Formula & Space group & System & Functional & Remark & Result \\
\hline
Mg5GeO6 & C2/m & interstitial O, in the growth that favours it most & ML-r²SCAN with HSE06 band edges & further charges may be stable & defect formation energy E^f for a mid-gap Fermi level 2.57 eV \\
FrLaS2 & R-3m & (01-12) surface & ML-DFT (r2SCAN) & - & valence band maximum below the vacuum level 4.51 eV \\